Output of a DFT surrogate for known or invented materials:

With ML-r2SCAN meta-GGA, we obtain for Ba4CuSi8Ru7 (space group I4/mmm) a plasma frequency of 2.7 eV. With ML-r2SCAN meta-GGA, we obtain for Mg9Zr6V6Pt2 (space group I4/mmm) a plasma frequency of 2.3 eV. With ML-r2SCAN meta-GGA, we obtain for SrLa2C6 (space group R-3m) a plasma frequency of 4.3 eV. With ML-r2SCAN meta-GGA, we obtain for TaAl3 (tantalum trialuminide) (space group I4/mmm) a plasma frequency of 1.8 eV. With ML-r2SCAN+rVV10, we obtain for Ba2YAu3S4 (space group P-4m2) a plasma frequency of 2.4 eV. Calculations on TaNi12Ge3 (space group C2/m) with ML-r2SCAN meta-GGA yield a plasma frequency of 2.3 eV. Calculations on ScIn2Sn (space group P4/mmm) with ML-r2SCAN meta-GGA yield a plasma frequency of 6.3 eV. With ML-r2SCAN meta-GGA, we obtain for CaLa2Zr4Cu4Si4Rh (space group P-4m2) a plasma frequency of 2.2 eV. With ML-r2SCAN meta-GGA, we obtain for Ir3GeAl5 (space group P2/m) a plasma frequency of 4.6 eV. Calculations on ScPt4 (space group I4/m) with ML-r2SCAN meta-GGA yield a plasma frequency of 3.5 eV. With ML-r2SCAN meta-GGA, we obtain for MgRuGe (space group P4/nmm) a plasma frequency of 2.9 eV. Calculations on Ta4CoGe (space group I422) with ML-r2SCAN meta-GGA yield a plasma frequency of 2.5 eV. Calculations on Ta2V4Ga3C3 (space group C2/c) with ML-r2SCAN meta-GGA yield a plasma frequency of 3.0 eV. Calculations on In3Bi2Te2Ir (space group Cmcm) with ML-r2SCAN+rVV10 yield a plasma frequency of 2.6 eV. With ML-r2SCAN meta-GGA, we obtain for Y2ZrIr (space group P4/mmm) a plasma frequency of 3.9 eV. Calculations on Ta3MoMn8 (space group Cmmm) with ML-r2SCAN meta-GGA yield a plasma frequency of 1.9 eV. Calculations on Y4CoZn3 (space group P4/mmm) with ML-r2SCAN meta-GGA yield a plasma frequency of 3.4 eV. With ML-r2SCAN meta-GGA, we obtain for Sr3Hf19B2N20 (space group P4/mmm) a plasma frequency of 4.4 eV. With ML-r2SCAN+rVV10, we obtain for Cu2GeTe3 (copper germanium telluride) (space group Cc) a plasma frequency of 0.8 eV. With ML-r2SCAN meta-GGA, we obtain for Ca2YPd4Ga3 (space group P-4m2) a plasma frequency of 3.8 eV. With ML-r2SCAN meta-GGA, we obtain for Ce3Ga (space group P63/mmc) a plasma frequency of 2.3 eV. Calculations on Zr3ClGa7 (space group R3m) with ML-r2SCAN meta-GGA yield a plasma frequency of 2.6 eV. With ML-r2SCAN meta-GGA, we obtain for AcHg3 (space group P6_3/mmc) a plasma energy ħω_p (r2SCAN) of 4.7 eV. With ML-r2SCAN+rVV10, we obtain for Ge3C3Sb2 (space group P-1) a plasma frequency of 3.0 eV.